Learned estimates of DFT results for known or invented materials (not calculations).

Formula	Method	Remark	Threshold-voltage change (ΔV_TH) [V]
amorphous SiO2/HfO2 with an oxide layer of 50% Mg and 50% Sr, at 10.9×10¹⁴ cations/cm²	ML-DFT (r2SCAN)	a learned potential made the glass; this method failed a lab check; the HfO2 is largely crystalline	-0.820